Estimates, from a fitted model

For each compound: ML-estimated formation enthalpy [eV atom⁻¹]; ML-estimated bulk modulus K [GPa]; ML-estimated thermal conductivity [W/mK]
InCl3 | -1.4 13.4 1.69
AgGeS | -0.20 48.9 0.54
SnHf₂Se₆ (space group C2/m) | -1.1 36.0 3.48
Ce₅O₃ | -2.4 69 8.7
BiPd3 | -0.29 138 17.1
W₆I₁₁ | -0.20 18.1 1.72
Gd₃NbO₇ | -3.6 132 0.99
YCu₃ | -0.21 90 30.1
CdGa5 | 0.01 56 45.6
TlSF5 | -1.8 11.5 0.60
CrCo₂F | -0.8 162 22.7
RhBiO₃ | -1.1 164 3.80
As₂SO₇ | -1.4 26.7 2.41
SrCr₂O₆ | -2.3 80 3.05
Mg₁.₈Sr₁.₂N₂ | -0.9 90 5.2
CaAs₂ | -0.77 45.9 2.04
Fe₂O₂S | -1.2 94 4.76
Ta₃I₈ | -0.53 19.2 1.11
CdPt₂ | -0.27 189 35.5
Cu₃In₂ | -0.04 92 80
CeIn | -0.58 52 6.4
Fe₂O₅ | -1.1 93 7.2
rubidium orthophosphate | -2.5 36.6 1.07
Ca3Sn3N2O12 | -2.0 97 1.99
Cl₄Sn | -1.1 8.1 1.25
SbH₃O₄ | -1.3 57 5.0
Dy₂SnRuS₇ | -1.3 74 1.56
Ti₄Sn | -0.30 113 3.88
Ge₇Mo₃Rh₃W₂₁ | -0.05 275 10.2
HfAl₀.₆Zn₂.₄ | -0.35 108 29.4
Gd3FeAlS7 | -1.9 68 1.26
DyH3 | -0.63 89 6.5